Approximate values from a learned model (not calculations):

CoNi2Ga7 (space group I4/mmm), (105) surface; ML-r2SCAN; E_surf: 1.2 J/m2
Sn2O(CCl2) (space group Pccn), point defect Cl_Sn; ML-HSE06 (remark: further charges may be stable); (0/−) charge transition level above the VBM: 0.8 eV